ML-r²SCAN+rVV10 with HSE06 band edges gives the point defect F_S in CdS (No. 186) (under the most favorable growth conditions for the defect) (remark: further charges may be stable) a formation energy with Fermi level in mid gap of 0.52 eV.
an ML model of the study of a defect (r²SCAN+rVV10, against HSE06's band edges) predicts that the point defect Auᵢ in SbAsS₃ (No. 62) (remark: further charges may be stable) has a defect's formation energy in mid-gap, under the growth that favours it of 0.86 eV.
ML-r²SCAN+rVV10 with HSE06 band edges predicts that the point defect S_Zn in Zn₂TeS (No. 8) (under the most favorable growth conditions for the defect) (remark: further charges may be stable) has a formation energy with Fermi level in mid gap of 2.76 eV.
ML-r²SCAN with HSE06 band edges predicts that the point defect Sn_Sb in SnSbF₇ (No. 15) (under the most favorable growth conditions for the defect) (remark: further charges may be stable) has a formation energy with Fermi level in mid gap of 0.43 eV.
an ML model of the study of a defect (r²SCAN, against HSE06's band edges) predicts that the point defect Ni_Ga in Sr₅Ga₆O₁₄ (No. 14) (remark: further charges may be stable) has a defect's formation energy in mid-gap, under the growth that favours it of 0.73 eV.
an ML model of the study of a defect (r²SCAN, against HSE06's band edges) predicts that the point defect Nᵢ in Ca₂MoTeO₈ (No. 3) (remark: further charges may be stable) has a defect's formation energy in mid-gap, under the growth that favours it of 4.63 eV.
ML-r²SCAN with HSE06 band edges predicts that the point defect As_Sn in Zn₂SnSiP₄ (No. 82) (under the most favorable growth conditions for the defect) (remark: further charges may be stable) has a formation energy with Fermi level in mid gap of 1.16 eV.
ML-r²SCAN with HSE06 band edges gives the point defect V_Se in Sr₂La₂Se₅ (No. 164) (under the most favorable growth conditions for the defect) (remark: further charges may be stable) a formation energy with Fermi level in mid gap of -0.27 eV.
ML-r²SCAN+rVV10 with HSE06 band edges gives the point defect Pdᵢ in Ca₃P₂S₈ (No. 2) (under the most favorable growth conditions for the defect) (remark: further charges may be stable) a formation energy with Fermi level in mid gap of 1.33 eV.
an ML model of the study of a defect (r²SCAN, against HSE06's band edges) predicts that the point defect Hgᵢ in Ca₄GeN₄ (No. 14) (remark: further charges may be stable) has a defect's formation energy in mid-gap, under the growth that favours it of 2.88 eV.
ML-r²SCAN+rVV10 with HSE06 band edges gives the point defect As_In in InAl₂As₃ (No. 9) (under the most favorable growth conditions for the defect) (remark: further charges may be stable) a formation energy with Fermi level in mid gap of 1.60 eV.
ML-r²SCAN with HSE06 band edges gives O vacancy in Ca2MnZrO6 (P21/c) (in the growth that favours it most) (remark: further charges may be stable) a formation energy with Fermi level in mid gap of 0.68 eV.
an ML model of the study of a defect (r²SCAN+rVV10, against HSE06's band edges) predicts that the point defect Cuᵢ in SrCaGe (No. 62) (remark: further charges may be stable) has a defect's formation energy in mid-gap, under the growth that favours it of 1.07 eV.
ML-r²SCAN with HSE06 band edges gives La vacancy in La5ScN6 (C2/m) (in the growth that favours it most) (remark: further charges may be stable) a formation energy with Fermi level in mid gap of 4.07 eV.
ML-r²SCAN with HSE06 band edges gives the point defect Sr_Mo in SrMo₂O₇ (No. 15) (under the most favorable growth conditions for the defect) (remark: further charges may be stable) a formation energy with Fermi level in mid gap of 5.57 eV.
an ML model of the study of a defect (r²SCAN+rVV10, against HSE06's band edges) gives the point defect Fᵢ in Rb₂Te₃ (No. 71) (remark: further charges may be stable) a defect's formation energy in mid-gap, under the growth that favours it of 0.70 eV.
ML-r²SCAN with HSE06 band edges gives the point defect Srᵢ in SrTh₄(PO₄)₆ (No. 148) (under the most favorable growth conditions for the defect) (remark: further charges may be stable) a formation energy with Fermi level in mid gap of 0.89 eV.
an ML model of the study of a defect (r²SCAN+rVV10, against HSE06's band edges) predicts that the point defect Hᵢ in Mn₂ZnGeTe₃O (No. 8) (remark: further charges may be stable) has a defect's formation energy in mid-gap, under the growth that favours it of 1.18 eV.
ML-r²SCAN with HSE06 band edges predicts that the point defect P_S in SrS₃ (No. 113) (under the most favorable growth conditions for the defect) (remark: further charges may be stable) has a formation energy with Fermi level in mid gap of 1.83 eV.
ML-r²SCAN with HSE06 band edges gives the point defect V_S in Zn₂AgHgBiS₅ (No. 5) (under the most favorable growth conditions for the defect) (remark: further charges may be stable) a formation energy with Fermi level in mid gap of 1.34 eV.
ML-r²SCAN with HSE06 band edges gives the point defect Al_Zn in Zn₂Si₂AsP₃ (No. 5) (under the most favorable growth conditions for the defect) (remark: further charges may be stable) a formation energy with Fermi level in mid gap of 0.24 eV.
an ML model of the study of a defect (r²SCAN+rVV10, against HSE06's band edges) gives Ge on S's site in BiS2 (C2/m) (remark: further charges may be stable) a defect's formation energy in mid-gap, under the growth that favours it of 2.46 eV.
an ML model of the study of a defect (r²SCAN+rVV10, against HSE06's band edges) gives the point defect Hᵢ in Cu₂SiTe₂Se (No. 36) (remark: further charges may be stable) a defect's formation energy in mid-gap, under the growth that favours it of 1.09 eV.
ML-r²SCAN with HSE06 band edges predicts that C on O's site in Ba4SrO5 (I4/m) (in the growth that favours it most) (remark: further charges may be stable) has a formation energy with Fermi level in mid gap of 2.45 eV.
ML-r²SCAN+rVV10 with HSE06 band edges predicts that the point defect Bi_Sr in Sr₂InBiSe₈ (No. 36) (under the most favorable growth conditions for the defect) (remark: further charges may be stable) has a formation energy with Fermi level in mid gap of 0.31 eV.
ML-r²SCAN with HSE06 band edges predicts that the point defect Mg_In in RuIn₃ (No. 136) (under the most favorable growth conditions for the defect) (remark: further charges may be stable) has a formation energy with Fermi level in mid gap of 0.55 eV.
ML-r²SCAN+rVV10 with HSE06 band edges gives the point defect Cu_Mg in Ba₂MgBi₂ (No. 36) (under the most favorable growth conditions for the defect) (remark: further charges may be stable) a formation energy with Fermi level in mid gap of 1.02 eV.
an ML model of the study of a defect (r²SCAN+rVV10, against HSE06's band edges) gives the point defect I_Se in K₆HgSe₄ (No. 186) (remark: further charges may be stable) a defect's formation energy in mid-gap, under the growth that favours it of 0.37 eV.
an ML model of the study of a defect (r²SCAN, against HSE06's band edges) gives the point defect Hᵢ in Be₂GaPN₄ (No. 82) (remark: further charges may be stable) a defect's formation energy in mid-gap, under the growth that favours it of 2.37 eV.
ML-r²SCAN with HSE06 band edges predicts that the point defect Ge_Se in Ge₂TeSe (No. 26) (under the most favorable growth conditions for the defect) (remark: further charges may be stable) has a formation energy with Fermi level in mid gap of 0.99 eV.
ML-r²SCAN with HSE06 band edges predicts that the point defect Sc_Mg in α-MgSO₄ (under the most favorable growth conditions for the defect) (remark: further charges may be stable) has a formation energy with Fermi level in mid gap of 1.47 eV.
ML-r²SCAN+rVV10 with HSE06 band edges gives In on Ge's site in Cu2CdGeTe3S (Cm) (in the growth that favours it most) (remark: further charges may be stable) a formation energy with Fermi level in mid gap of 0.41 eV.